Machine-learning estimates, not calculations

ML-predicted DFT-HSE06 predicts that a pair made of a sulfur substitutional on oxygen and a carbon substitutional on hafnium (S_O–C_Hf) in baddeleyite-type HfO2 (remark: shallow levels aren't counted) has an ε(+8/+6) − Ev of 0.3 eV. ML-DFT-HSE06 gives a pair made of an interstitial hydrogen atom and a strontium substitutional on silicon (H_i–Sr_Si) in alpha-quartz SiO2 (P3221, #154) (remark: shallow levels aren't counted) an ε(0/−1) − Ev of 2.25 eV. ML-estimated DFT-HSE06 predicts that a pair made of an interstitial potassium atom and an interstitial copper atom (K_i–Cu_i) in rutile GeO2 (remark: shallow levels aren't counted) has an ε(+3/+2) − Ev of 1.4 eV. estimated DFT-HSE06 predicts that a pair made of an interstitial beryllium atom and a chlorine substitutional on oxygen (Be_i–Cl_O) in cubic Y2O3 (Ia-3, #206) (remark: shallow levels aren't counted) has an ε(+1/0) − Ev of 4.97 eV. ML-DFT-HSE06 predicts that a pair made of a tungsten substitutional on aluminum and a nitrogen substitutional on oxygen (W_Al–N_O) in alpha-Al2O3 (remark: shallow levels aren't counted) has an ε(−2/−3) − Ev of 7.96 eV. ML-estimated DFT-HSE06 predicts that a pair made of a zinc substitutional on strontium and a beryllium substitutional on strontium (Zn_Sr–Be_Sr) in tetragonal SrTiO3 (I4/mcm, #140) (remark: shallow levels aren't counted) has an ε(+2/+1) − Ev of 0.45 eV. surrogate DFT-HSE06 gives a pair made of titanium-site potassium and oxygen-site nitrogen in anatase TiO2 (I41/amd) (remark: shallow levels aren't counted) an ε(+4/+2) − Ev of 1.82 eV. surrogate DFT-HSE06 predicts that In on Ga's site next to Zn on Ga's site in beta-Ga2O3 (C2/m) (remark: shallow levels aren't counted) has an ε(+1/0) − Ev of 0.65 eV. ML-predicted DFT-HSE06 predicts that a pair made of an yttrium substitutional on indium and a beryllium substitutional on indium (Y_In–Be_In) in bixbyite In2O3 (Ia-3, #206) (remark: shallow levels aren't counted) has an ε(0/−1) − Ev of 1.24 eV. surrogate DFT-HSE06 predicts that a pair made of a magnesium substitutional on zirconium and an arsenic substitutional on zirconium (Mg_Zr–As_Zr) in monoclinic ZrO2 (remark: shallow levels aren't counted) has an ε(+1/−1) − Ev of 1.32 eV. ML-DFT-HSE06 gives a pair made of a carbon substitutional on gallium and a boron substitutional on gallium (C_Ga–B_Ga) in zinc-blende GaP (remark: shallow levels aren't counted) an ε(+1/0) − Ev of 1.53 eV. ML-DFT-HSE06 gives a pair made of an interstitial oxygen atom and a calcium substitutional on carbon (O_i–Ca_C) in 4H-SiC (remark: shallow levels aren't counted) an ε(+3/+2) − Ev of 0.15 eV.